crystal; space group; functional; imaginary part of the interband dielectric function at 2 eV
Hf26In3Mo2C16; P6/mmm; ML-r2SCAN; 17.0
Al5NbPd4; P4/mmm; ML-r2SCAN; 12.8
La3Y14Cu9Ge18; Pm; ML-r2SCAN; 18.6
MoPd2Ni; P4/mmm; ML-r2SCAN; 29.8
SrN2Cr; P42/mbc; ML-r2SCAN; 6.8
CoSnGe; F-43m; ML-r2SCAN; 20.8
Rh8Al2Ge; C2/m; ML-r2SCAN; 31.1
CaIn2Sc2; I4/mmm; ML-r2SCAN; 14.6
GeGa4Al5; C2/m; ML-r2SCAN; 26.5
Mn5Al2Si3; P4/nmm; ML-r2SCAN; 19.6
Dy2Ni3B6; Cmmm; ML-r2SCAN; 18.7
Rh3AlB; Pmmn; ML-r2SCAN; 22.3